Estimates for ideal, clean interfaces

ML-estimated r²SCAN+rVV10 gives P4/mbm Ta3B2(110) on R-3m SrNiF6(11-20) (remark: this method failed a lab check: work of separation) a work of separation of 5.1 J/m².

ML-estimated r²SCAN+rVV10 predicts that Ru5Si3(010) on top of TlF(100) (remark: this method failed a lab check: work of separation) has a work of separation of 0.73 J/m².

ML-estimated r²SCAN+rVV10 gives VN(100) on top of CuScS2(11-20) (remark: this method failed a lab check: work of separation) a work of separation of 0.86 J/m².

ML-estimated r²SCAN+rVV10 gives LaAlO3(10−10) covered by Tl(0001) (remark: this method failed a lab check: a work of adhesion's change between two substrates) a work of separation of 0.52 J/m².

ML-estimated r²SCAN+rVV10 gives La2Sn2O7(100) on top of Sr2ZnN2(001) a work of separation of 1.62 J/m².

ML-estimated r²SCAN+rVV10 gives NbSb2(20-1) on top of As(0001) a work of separation of 0.59 J/m².

ML-estimated r²SCAN+rVV10 predicts that LaPd3(100) on top of CaAgAs(10-10) (remark: this method failed a lab check: work of separation) has a work of separation of 2.56 J/m².

ML-estimated r²SCAN+rVV10 gives BaHfN2(001) on top of CaMg2Bi2(0001) a work of separation of 0.9 J/m².